ML estimates for possibly hypothetical materials.

With ML-r2SCAN+rVV10, we obtain for amorphous Ge9In62S29 (remark: a learned potential made the glass) an elastic modulus (E) of 41.5 GPa.
Calculations on the GaSb0.5As0.5/InAs interface grown on GaSb(001) with ML-HSE06 with spin–orbit coupling (remark: this method failed a lab check) yield a conduction band lineup (InAs measured from GaAs0.5Sb0.5) of -0.44 eV.
Calculations on Ni3Sn4 on In2AsP(001) with ML-r2SCAN yield an energy per unit interface area of 0.80 J m⁻².
With ML-PBEsol, we obtain for ZrSc3TaGe2B6 (Pmma) a room-temperature resistivity of 19.7 μΩ cm.
With ML-r2SCAN, we obtain for CuAlO2 (P-4m2) a high-frequency dielectric constant ε∞ (r2SCAN) of 4.31.
Calculations on a-GaYO3/single-layer WSe2 with ML-r2SCAN with hybrid band edges (remark: a learned potential made the glass; this method failed a lab check) yield a CBO (GaYO3 relative to WSe2) of 1.29 eV.
Calculations on glassy Al18.5Si11B8.3O62.2 with ML-r2SCAN (remark: a learned potential made the glass) yield a DC dielectric constant of 5.59.
With ML-r2SCAN+rVV10, we obtain for glassy B22.8Mg14.9Nb3.7O58.5 (remark: a learned potential made the glass) a ΔE_form of -2.72 eV atom⁻¹.
Calculations on tetragonal La2BiO2(101) covered by tetragonal Nb4O5(100), coincidence cell 4 with ML-r2SCAN+rVV10 (remark: this method failed a lab check) yield a work of separation W_sep of 2.13 J m⁻².
With ML-r2SCAN+rVV10, we obtain for the (102) facet of ordered Cd0.75Zn0.25Te (I-42m) (from the bulk band edges) an E_vac − E_VBM of 5.51 eV.
With ML-r2SCAN, we obtain for the zirconium–platinum anti-site defect pair in ZrPtGe (Pnma) (charge: 0) a close anti-site pair energy of 3.51 eV.
With ML-r2SCAN with HSE06 band edges, we obtain for Sr5Ge3 on GaAs(100) (remark: this method failed a lab check) an electron barrier height of 0.54 eV.
With ML-r2SCAN, we obtain for Cd and Ni on each other's sites in CdNi2SnO6 (I41/a) (charge: 0) a close anti-site pair energy of 1.64 eV.
With ML-HSE06 with spin-orbit coupling, we obtain for AuCuS (Pmn2_1) an estimated bandgap energy of 1.20 eV.
Calculations on 2L-NiS2 with ML-r2SCAN+rVV10 (remark: this method failed a lab check) yield an ideal work of separation of 0.448 J m⁻².
With ML-r2SCAN+rVV10 with HSE06 band edges, we obtain for a Ga(010) contact to single-layer α-In2Se3 (octahedral In down) (remark: this method failed a lab check) an electron barrier height of -0.27 eV.
With ML-r2SCAN, we obtain for glassy B24.3Ga12.3Sr6O50.5N6.9 (remark: a learned potential made the glass) a DC dielectric constant of 7.50.
Calculations on the AgNbO3/LaSc0.5Al0.5O3 interface grown on SrTiO3(001) with an ML model of a dielectric-dependent hybrid with spin–orbit coupling (remark: this method failed a lab check) yield a valence band lineup (AgNbO3 measured from LaAl0.5Sc0.5O3) of 1.01 eV.
Calculations on the (131) surface of InTi2O5 (C2/m) (from the bulk band edges) with ML-r2SCAN yield an E_vac − E_VBM of 5.94 eV.
With ML-GW (G₀W₀@r2SCAN), we obtain for Ca3Zn5Pt4O16 (Cm) an estimated bandgap energy of 2.93 eV.
Calculations on glassy Al19Si16Mg2.2O62.8 with an ML model of a learned potential yield a specific mass of 2.55 g/cc.
Calculations on the Ga0.9375Al0.0625Sb/In0.8125Al0.1875As0.75Sb0.25 interface grown on In0.0625Al0.4375Ga0.5As0.5Sb0.5(001) with ML-HSE06 with spin–orbit coupling (remark: this method failed a lab check) yield a valence band lineup (Al0.0625Ga0.9375Sb measured from In0.8125Al0.1875As0.75Sb0.25) of 0.48 eV.
With ML-r2SCAN+rVV10, we obtain for Al(001) on B-ended TiB2(0001) (aluminium diboride structure) (remark: this method failed a lab check) a work of separation W_sep of 3.62 J m⁻².
With ML-r2SCAN+rVV10 with HSE06 band edges, we obtain for a cubic PrMg2(110) contact on tetragonal HgCdTe2(112) [zincblende (110)] (remark: this method failed a lab check; 4f levels left out) an electron barrier height of -0.37 eV.
Calculations on NiPdZn4 (C2/m) with ML-r2SCAN yield a shear elastic modulus of 40.5 GPa.
With ML-r2SCAN+rVV10, we obtain for PdZn5 (P-62m) a K0 of 126 GPa.
With ML-r2SCAN, we obtain for Zr5Si3 on AlGaAs2(110) an energy per unit interface area of 0.48 J m⁻².
With ML-r2SCAN+rVV10 with HSE06 band edges, we obtain for an orthorhombic Si2N2O(110)/cubic BaSnO3(100) junction a valence band lineup (Si2N2O measured from BaSnO3) of 0.76 eV.
With ML-HSE06, we obtain for C4H16Cl4Tl2O2Pd (P21/c) an estimated bandgap energy of 3.41 eV.
Calculations on P63/mmc Mg3BN3(10-12) on P63/mmc MoTe2(0001) with ML-r2SCAN+rVV10 with HSE06 band edges yield a valence band lineup (Mg3BN3 measured from MoTe2) of -0.03 eV.
Calculations on In2Ga2GeO7 (Pmn2_1) with ML-r2SCAN+D4 yield a shear elastic modulus of 33.6 GPa.
Calculations on Zr5Si3 on GaN(10-10) with ML-r2SCAN yield an energy per unit interface area of 0.70 J m⁻².